Estimated by a model fitted to DFT

At the ML-estimated HSE06 level, an interstitial Mn atom next to P occupying one Si site in 4H-SiC (remark: shallow levels aren't counted) shows a position of the +1/0 level above the VBM of 2.69 eV.

According to ML-predicted HSE06, a nearest-neighbor pair of Sn at an Al site and Ag replacing an Al atom in α-Al2O3 (R-3c) (remark: shallow levels aren't counted) has a 0/-1 charge-state transition energy above the VBM of 1.78 eV.

According to ML-predicted HSE06, the I_O-Ta_Hf pair in monoclinic HfO2 (remark: shallow levels aren't counted) has a location of ε(+6/+4) above the valence band edge of 0.22 eV.